Surrogate-model predictions

When a B-for-Hf substitution complexed with a Zr-for-Hf substitution in monoclinic HfO$_{2}$ is calculated with estimated DFT-HSE06 (remark: shallow levels aren't counted), the (+2/+1) thermodynamic transition level above the valence band edge is 0.32 eV. When a K-for-Ga substitution complexed with a Na-for-Ga substitution in beta-Ga$_{2}$O$_{3}$ is calculated with ML-predicted DFT-HSE06 (remark: shallow levels aren't counted), the (0/−2) thermodynamic transition level above the valence band edge is 1.79 eV. When a Lu-for-C substitution complexed with Si on the C site in 4H-SiC (P6$_{3}$mc) is calculated with ML-estimated DFT-HSE06, the binding energy of the complex for $\mathrm{Lu_{C}}^{+3}$ + $\mathrm{Si_{C}}^{+1}$ ⇌ ($\mathrm{Lu_{C}}$-$\mathrm{Si_{C}}$)$^{+4}$ (isolated defects minus complex) is 0.62 eV. We ran ML-predicted DFT-r2SCAN on Zn migration by the interstitial mechanism in AlAs (F-43m) (zinc-blende, charge +2) and found that its migration barrier is 0.51 eV. We ran ML-estimated DFT-HSE06 on a Ge-for-Cu substitution complexed with a Li interstitial in Cu$_{2}$O (Pn-3m) and found that its binding energy of the complex for $\mathrm{Ge_{Cu}}^{+1}$ + $\mathrm{Li_{i}}^{+1}$ ⇌ ($\mathrm{Ge_{Cu}}$-$\mathrm{Li_{i}}$)$^{+2}$ (isolated defects minus complex) is -0.57 eV. When Si migration by the vacancy mechanism in C (Fd-3m) (diamond-cubic, on C's site, paired with a vacancy of C, charge -1) is calculated with estimated DFT-r2SCAN, the migration barrier is 7.78 eV. We ran surrogate DFT-r2SCAN on Ta migration by the interstitial mechanism in GaAs (F-43m) (zinc-blende, charge +3) and found that its migration barrier is 1.69 eV. We ran surrogate DFT-HSE06 on C on Si's site next to Cl on O's site in ZrSiO4 (I41/amd) (remark: shallow levels aren't counted) and found that its (−1/−2) thermodynamic transition level above the valence band edge is 6.35 eV.